Estimated by a model fitted to DFT

| compound | theory | remark | work of separation [J/m²] |
|---|---|---|---|
| ScVO$_4$(101) covered by Ni$_2$Si(101) | ML-predicted r2SCAN+rVV10 | this method failed a lab check: work of separation | 1.12 |
| Fe$_3$O$_4$(100) covered by Ag$_2$F(10-10) | ML-predicted r2SCAN+rVV10 | - | 1.75 |